A machine-learned model estimated all of the following values to approximate the stated functional; they are not calculations or measurements. Some random noise has been added.

Result for the complex formed when an extra gold atom between lattice sites joins a vacancy with one S on neighbouring lattice sites in diamond-cubic Ge (Fd-3m) (remark: all defects neutral), estimated HSE06 hybrid DFT level, interstitial trapping energy: 3.9 eV.
Result for one hafnium atom in an interstitial position held at the vacancy-centred Se3V cluster in α-Ge, estimated HSE06 hybrid DFT level, interstitial binding energy (relative to the existing neutral cluster and a distant neutral interstitial, positive if bound): about 2.6 eV.
If you need the overall cluster binding energy (all species neutral, positive when more stable than the fully separated parts) for a single MgIn3V defect in diamond-cubic Ge (Fd-3m), estimated HSE06 hybrid DFT gives 4.5 eV.
The table lists the estimated HSE06 hybrid DFT binding energy of the complex for neutral pair from neutral constituents (energy cost of separating the pair) for Mo on Ge's site next to S on Ge's site in diamond-cubic Ge (Fd-3m) as about 1.94 eV.
If estimated HSE06 hybrid DFT is used for a ruthenium–arsenic defect pair (Ru_Ge–As_Si) in zinc blende Si0.5Ge0.5 (ordered alloy), the resulting Eb for neutral defects (energy cost of separating the pair) is 1.2 eV.
Estimated HSE06 hybrid DFT | the Pt–Pt complex (Pt_Si–Pt_Si) in diamond cubic Si (Fd-3m) | binding energy (positive if they attract) (between neutral defects) | about 0.02 eV
The binding energy (positive if they attract) (between neutral defects) that estimated HSE06 hybrid DFT assigns to Cd on Ge's site next to F on Ge's site in diamond-cubic Ge (Fd-3m) is 1.9 eV.
If you need the association energy for neutral defects (isolated defects minus complex) for the La<sub>Ge</sub>-Mg<sub>Ge</sub> associate in diamond-cubic germanium (Fd-3m, #227), estimated HSE06 hybrid DFT gives 1.6 eV.
For reference, the estimated HSE06 hybrid DFT interstitial binding energy (relative to the existing neutral cluster and a distant neutral interstitial, positive if bound) for Si-I containing fluorine at an interstitial site attached to a vacancy whose nearest neighbours include two N is 3.2 eV.
Q: What is the estimated HSE06 hybrid DFT interstitial trapping energy (energy before capture minus energy after, neutral charge states throughout) for the defect in α-germanium made by adding an extra ruthenium atom between lattice sites to the Se3V cluster? A: about 1.25 eV.
For a vacancy with three C on neighbouring lattice sites in Si-I after capturing an extra tungsten atom between lattice sites, the estimated HSE06 hybrid DFT attachment energy (one extra neutral interstitial joining a neutral cluster, positive if bound) is 3.2 eV.
Estimated HSE06 hybrid DFT | a silicon vacancy paired with interstitial hafnium in Si (silicon) | binding energy of the complex (energy cost of separating the pair) for neutral pair from neutral constituents | about 3.2 eV
Applied to Pd_Si-Sc_Ge in zincblende SiGe (F-43m, compositionally ordered alloy), estimated HSE06 hybrid DFT gives the binding energy of the complex (isolated defects minus complex) for neutral pair from neutral constituents as 2.0 eV.
